# Neural-network predictions for known or invented materials (not calculations)

The Si(Sb) defect in LaHfSbO6 [C2/c, No. 15] was studied in ML-r2SCAN+rVV10 with HSE06 band edges (remark: further charges may be stable), where its transition level ε(+1/0) measured from the VBM equals 1.37 eV. amorphous Ta52Si21Y14Ti13 oxynitride with 31% N was studied in ML-r²SCAN (remark: a learned potential made the glass), where its ΔE_form equals -2.40 eV atom⁻¹.